## Mg2SiO4 (100) (Pnma) on a CuBSe2 (101) (I-42d) substrate, lattice match 2
ML-r²SCAN+rVV10 results
remark: this method failed a lab check
work of interfacial separation: 0.96 J m-2

## Ba3NbInS4Br8 [C2/c]
ML-r²SCAN+rVV10 results
shear modulus: 10.3 GPa

## CoSi2 (110) (Fm-3m) deposited on MgTa2O6 (101) (P42/mnm)
ML-r²SCAN+rVV10 with HSE06 band edges results
remark: this method failed a lab check
n-type SBH: 0.82 eV

## Hf2Ge (101) (I4/mcm) on an InGaP2 (100) (P-4m2) [zincblende (110)] substrate
ML-r²SCAN+rVV10 results
remark: this method failed a lab check
work of interfacial separation: 2.14 J m-2